Estimates for ideal, clean interfaces

surrogate r2SCAN+rVV10 run on cubic Fe(110)/bcc Mo(110) interface finished: work of separation = 5.1 J/m²
surrogate r2SCAN+rVV10 run on tetragonal Ta₂Si(101)/cubic Co₂MnSi(211) interface finished: work of separation = 4.2 J/m²
surrogate r2SCAN+rVV10 run on hexagonal Ni₃N(101̄1)/monoclinic Y₂Si₂O₇(110) interface (remark: this method failed a lab check: work of separation) finished: work of separation = 1.7 J/m²
surrogate r2SCAN+rVV10 run on Fm-3m K2PtCl6(100) on Fddd InOF(011) finished: work of separation = 0.3 J/m²
surrogate r2SCAN+rVV10 run on fcc Pt(110)/orthorhombic AlInN₂(100) [wurtzite (11-20)] interface (remark: this method failed a lab check: work of separation) finished: work of separation = 2.8 J/m²
surrogate r2SCAN+rVV10 run on rhombohedral LaCuO₂(011̄2)/cubic GaSb(100) interface finished: work of separation = 0.9 J/m²
surrogate r2SCAN+rVV10 run on tetragonal AgLaOS(001)/orthorhombic BiInO₃(010) interface finished: work of separation = 1 J/m²
surrogate r2SCAN+rVV10 run on P63mc MoN(10-10) on Fm-3m Co(100) finished: work of separation = 4 J/m²